Predictions of a model fitted to DFT

an ML model of the study of a defect (r²SCAN, against HSE06's band edges) predicts that In_Sn in Hf1 O16 Sn7 (Immm) (remark: further charges may be stable) has a defect's formation energy in mid-gap, under the growth that favours it of 1.30 eV. ML-r²SCAN+rVV10 with HSE06 band edges predicts that Fe_Mg in Cd1 Mg4 Pb12 S13 Se4 (Cmc21) (growth conditions giving the lowest defect formation energy) (remark: further charges may be stable) has a formation energy with Fermi level in mid gap of 0.27 eV. ML-r²SCAN with HSE06 band edges predicts that Se_Zr in Se5 Sr3 Zr1 (Fmmm) (growth conditions giving the lowest defect formation energy) (remark: further charges may be stable) has a formation energy with Fermi level in mid gap of 1.47 eV. ML-r²SCAN+rVV10 with HSE06 band edges gives Li_i in zirconium tungstate (C2/m) (growth conditions giving the lowest defect formation energy) (remark: further charges may be stable) a formation energy with Fermi level in mid gap of -0.74 eV. ML-r²SCAN+rVV10 with HSE06 band edges predicts that Na_Ca in calcium monoselenide (P63mc) (growth conditions giving the lowest defect formation energy) (remark: further charges may be stable) has a formation energy with Fermi level in mid gap of 0.12 eV. ML-r²SCAN+rVV10 with HSE06 band edges predicts that Ge_Te in digallium pentatelluride (I4/m) (growth conditions giving the lowest defect formation energy) (remark: further charges may be stable) has a formation energy with Fermi level in mid gap of 1.24 eV. ML-r²SCAN with HSE06 band edges predicts that Br_O in C12H20O2 (P21) (growth conditions giving the lowest defect formation energy) (remark: further charges may be stable) has a formation energy with Fermi level in mid gap of 2.32 eV. ML-r²SCAN with HSE06 band edges gives V_Lu in lutetium scandium oxide (Pnma) (growth conditions giving the lowest defect formation energy) (remark: further charges may be stable) a formation energy with Fermi level in mid gap of -0.44 eV. ML-r²SCAN+rVV10 with HSE06 band edges predicts that C_i in K1 S3 (P-421m) (growth conditions giving the lowest defect formation energy) (remark: further charges may be stable) has a formation energy with Fermi level in mid gap of 2.42 eV. an ML model of the study of a defect (r²SCAN+rVV10, against HSE06's band edges, with one trapped carrier's self-interaction removed) predicts that Sn on In's site in In2S3 (P-1) (remark: further charges may be stable) has a defect's formation energy in mid-gap, under the growth that favours it of -0.09 eV. ML-r²SCAN with HSE06 band edges predicts that N_O in niobium(IV) oxide (P21/c) (growth conditions giving the lowest defect formation energy) (remark: further charges may be stable) has a formation energy with Fermi level in mid gap of 0.91 eV. ML-r²SCAN+rVV10 with HSE06 band edges gives N_O in antimony oxysulfide (P-1) (growth conditions giving the lowest defect formation energy) (remark: further charges may be stable) a formation energy with Fermi level in mid gap of 2.52 eV. ML-r²SCAN with HSE06 band edges predicts that interstitial O in Cu2UO2(PO4)2 (C2/m) (in the growth that favours it most) (remark: further charges may be stable) has a formation energy with Fermi level in mid gap of 2.57 eV. ML-r²SCAN+rVV10 with HSE06 band edges gives S_Cd in Cd3 S4 Zn1 (P-43m) (growth conditions giving the lowest defect formation energy) (remark: further charges may be stable) a formation energy with Fermi level in mid gap of 2.12 eV. ML-r²SCAN+rVV10 with HSE06 band edges gives F_Te in Ag1 Al2 Cu1 Te4 (I-42m) (growth conditions giving the lowest defect formation energy) (remark: further charges may be stable) a formation energy with Fermi level in mid gap of 2.45 eV. an ML model of the study of a defect (r²SCAN, against HSE06's band edges) gives H_i in Be1 O3 Si1 (Ibam) (remark: further charges may be stable) a defect's formation energy in mid-gap, under the growth that favours it of 1.92 eV. ML-r²SCAN with HSE06 band edges predicts that Hg on Ba's site in Ba2GeO4 (P21/c) (in the growth that favours it most) (remark: further charges may be stable) has a formation energy with Fermi level in mid gap of 0.97 eV. ML-r²SCAN with HSE06 band edges predicts that N_O in Ga5 In3 O15 Y2 (P3m1) (growth conditions giving the lowest defect formation energy) (remark: further charges may be stable) has a formation energy with Fermi level in mid gap of 2.43 eV. ML-r²SCAN+rVV10 with HSE06 band edges gives Cu on Cd's site in CdSiSb2 (I-42d) (in the growth that favours it most) (remark: further charges may be stable) a formation energy with Fermi level in mid gap of 0.17 eV. an ML model of the study of a defect (r²SCAN, against HSE06's band edges) gives N_Te in Al2 Ge1 Te1 (I-42d) (remark: further charges may be stable) a defect's formation energy in mid-gap, under the growth that favours it of 2.75 eV. ML-r²SCAN with HSE06 band edges predicts that Mg on Na's site in NaPO3 (P-1) (in the growth that favours it most) (remark: further charges may be stable) has a formation energy with Fermi level in mid gap of 0.52 eV. ML-r²SCAN with HSE06 band edges predicts that O_i in diterbium trioxide (P-3m1) (growth conditions giving the lowest defect formation energy) (remark: further charges may be stable) has a formation energy with Fermi level in mid gap of 0.88 eV. an ML model of the study of a defect (r²SCAN, against HSE06's band edges, with one trapped carrier's self-interaction removed) gives H_i in titanium(IV) oxide (Pbca) (remark: further charges may be stable) a defect's formation energy in mid-gap, under the growth that favours it of -0.37 eV. ML-r²SCAN with HSE06 band edges gives La_Ca in triclinic CaSi2O5 (growth conditions giving the lowest defect formation energy) (remark: further charges may be stable) a formation energy with Fermi level in mid gap of -0.05 eV.